Estimated by a model fitted to DFT

compound, method, remark, result
P4/mmm TiAl(001) on Pm-3m Sc3InN(100), ML-estimated r2SCAN+rVV10, -, work of interfacial separation 2.99 J/m^2
tetragonal MnF₂(110) on a cubic CsPbF₃(110) substrate, ML-estimated r2SCAN+rVV10, -, work of interfacial separation 0.7 J/m^2
P-3m1 MgI2(0001) on Fm-3m ZrO2(110), ML-estimated r2SCAN+rVV10, -, work of interfacial separation 0.42 J/m^2
orthorhombic Bi₂TeO₅(100) on a rhombohedral NaYS₂(101̄4) substrate, ML-estimated r2SCAN+rVV10, -, work of interfacial separation 0.64 J/m^2
tetragonal BaCu₂O₂(001) on a cubic NaBr(100) substrate, ML-estimated r2SCAN+rVV10, -, work of interfacial separation 0.73 J/m^2
cubic TmAu(100) on an orthorhombic Y₃Ge₅(011) substrate, ML-estimated r2SCAN+rVV10, -, work of interfacial separation 2.54 J/m^2
Sc(0001)–MnP-type PdSi(011) interface, ML-estimated r2SCAN+rVV10, "this method has passed no lab check, and failed one on pairs that react", work of separation (WoS) 3.85 J/m^2
cubic FeRh(110) on a cubic NaCl(100) substrate, ML-estimated r2SCAN+rVV10, this method failed a lab check: work of separation, work of interfacial separation 0.47 J/m^2
Hf(0001)–orthorhombic perovskite-type LaInO₃(001) interface, ML-estimated r2SCAN+rVV10, this method failed a lab check: a work of adhesion's change between two substrates, work of separation (WoS) 3.93 J/m^2
rhombohedral PdCoO₂(0001) on a hexagonal InGaO₃(0001) substrate, ML-estimated r2SCAN+rVV10, this method failed a lab check: work of separation, work of interfacial separation 1.9 J/m^2
Be(0001)–rock salt-type CaO(110) interface, ML-estimated r2SCAN+rVV10, this method failed a lab check: a work of adhesion's change between two substrates, work of separation (WoS) 1.83 J/m^2
rhombohedral NiS(112̄0) on a hexagonal Zr₂InN(0001) substrate, ML-estimated r2SCAN+rVV10, -, work of interfacial separation 4.1 J/m^2
Pnma Pd3B(001) on F-43m BN(110), ML-estimated r2SCAN+rVV10, this method failed a lab check: work of separation, work of interfacial separation 1.28 J/m^2
cubic BaMoO₃(111) on a cubic NbO(100) substrate, ML-estimated r2SCAN+rVV10, -, work of interfacial separation 2.69 J/m^2
tetragonal VNi₃(001) on a cubic Rb₂TeCl₆(100) substrate, ML-estimated r2SCAN+rVV10, this method failed a lab check: work of separation, work of interfacial separation 0.54 J/m^2
cubic YbIn(110) on a hexagonal BaAg₅(112̄1) substrate, ML-estimated r2SCAN+rVV10, -, work of interfacial separation 1.7 J/m^2
hexagonal NbN(101̄0) on a cubic Co₂FeAl(100) substrate, ML-estimated r2SCAN+rVV10, -, work of interfacial separation 3.95 J/m^2
R-3m Ti8C5(01-12) on Pm-3m BaSnO3(110), ML-estimated r2SCAN+rVV10, this method failed a lab check: work of separation, work of interfacial separation 3.9 J/m^2
cubic CoAl(110) on a cubic SnF₃(110) substrate, ML-estimated r2SCAN+rVV10, this method failed a lab check: work of separation, work of interfacial separation 1.82 J/m^2
cubic YIr₂(100) on a rhombohedral TlBiS₂(101̄4) substrate, ML-estimated r2SCAN+rVV10, this method failed a lab check: work of separation, work of interfacial separation 1.95 J/m^2
tetragonal Hf₅Te₄(100) on a rhombohedral SrSn₂As₂(0001) substrate, ML-estimated r2SCAN+rVV10, -, work of interfacial separation 0.41 J/m^2
cubic Ac(111) on a hexagonal Li₃N(101̄0) substrate, ML-estimated r2SCAN+rVV10, this method failed a lab check: work of separation, work of interfacial separation 0.84 J/m^2
hexagonal Ni₃N(101̄1) on a rhombohedral RbTmO₂(0001) substrate, ML-estimated r2SCAN+rVV10, this method failed a lab check: work of separation, work of interfacial separation 0.59 J/m^2
tetragonal Hf₂Si(001) on a cubic Mo(100) substrate, ML-estimated r2SCAN+rVV10, -, work of interfacial separation 5.52 J/m^2